| crystal | symmetry | system | theory | remark | E_form at the VBM (q = +1) [eV] |
|---|---|---|---|---|---|
| LiTlTe | Pnma | tin incorporated on the thallium sublattice (Sn_Tl), in the growth environment that most promotes this defect | ML-r2SCAN+rVV10 with HSE06 band edges | further charges may be stable | -0.2 |
| SnZnP₁₄ | Pnma | silicon incorporated on the phosphorus sublattice (Si_P), in the growth environment that most promotes this defect | ML-r2SCAN with HSE06 band edges | further charges may be stable | 1.1 |